Calculated results with some random noise added

{"formula": "monoclinic hafnia", "case": "Mg_Hf–Mg_Hf", "xc": "approximate HSE06", "remark": "Mg_Hf–Mg_Hf(-4) may not be converged", "binding energy E_b (isolated defects minus complex) for E_F = E_v + E_g/2 [eV]": -0.88}